Estimated by a model fitted to DFT

Formula & Space group & System & Method & Remark & (+1/0) level's depth below the conduction band minimum [eV] \\
\hline
theta-alumina & C2/m & Nb–C defect pair (Nb$_{\mathrm{Al}}$–C$_{\mathrm{O}}$) & ML-predicted HSE06 hybrid DFT & shallow levels aren't counted & 3.43 \\
monoclinic HfO2 & P21/c & Ti on Hf's site next to interstitial Be & ML-HSE06 hybrid DFT & shallow levels aren't counted & 1.16 \\